Properties predicted by machine learning for known or invented materials (not first-principles results).

## Dy3Sc2Al3O12 in Ia-3d, at 300 K
ML-r2SCAN results
heat capacity weighted anharmonic linewidth percent of frequency: 1.76

## Sc6Al12AgAu5 in Cmcm
ML-r2SCAN results
least unscreened plasma energy over polarisations: 1.83 eV